| Crystal | Space group | Method | Direct absorption at 589 nm [per μm] |
|---|---|---|---|
| Ag1 Cr1 Se4 Sn1 Zn1 | C2221, #20 | ML-r2SCAN+rVV10 shifted to the HSE06 gap | 18.7 |
| Ca1 Ge1 O8 V2 | P-3m1, #164 | ML-r2SCAN shifted to the HSE06 gap | 0.0 |
| Ca2NdCu2GaO7 | Ima2 | ML-r2SCAN shifted to the HSE06 gap | 0.0 |
| Cd1 La2 O6 Pt1 | P21/c, #14 | ML-r2SCAN shifted to the HSE06 gap | 0.0 |
| CsScTe2 | P63/mmc | ML-r2SCAN+rVV10 shifted to the HSE06 gap | 1.0 |
| LiCa3AlMo3O13 | Pm | ML-r2SCAN shifted to the HSE06 gap | 3.7 |
| C3H5F5O2S | P21/c, #14 | ML-r2SCAN+rVV10 shifted to the HSE06 gap | 0.0 |
| TlAs(SeO4)2 | P-3 | ML-r2SCAN shifted to the HSE06 gap | 0.0 |